Formula & Symmetry & Method & Shear modulus [GPa] \\
\hline
NbY$_{3}$O$_{4}$Se$_{2}$F$_{2}$ & Pnma & ML-DFT-r2SCAN & 55 \\